Surrogate-model predictions

## 4H-SiC, Re_C-V_C pair carrying total charge +1
estimated r2SCAN results
diffusion barrier: 5.21 eV

## HfO2 [P21/c], diffusing Cr interstitials in charge state +2, monoclinic
ML-estimated r2SCAN results
migration energy: 2.96 eV